Predictions of a model fitted to DFT for possibly hypothetical materials (not first-principles results):

crystal  space group  system  functional  remark  transition level above valence band (0/-1) [eV]
tetragonal Li2BaSnTe4  I-42m  V_Li  ML-DD-RSH-CAM  further charges may be stable  0.13
monoclinic Ba2ReF8  C2/m  Se_F  ML-DFT-HSE06  further charges may be stable  2.44
orthorhombic Sr2SnO4 (strontium orthostannate)  Cmce  Al_Sn  ML-DFT-HSE06  further charges may be stable  1.04
orthorhombic SiHgTe3Pb2O14  Cmc2_1  P_O  ML-DFT-HSE06  further charges may be stable  2.27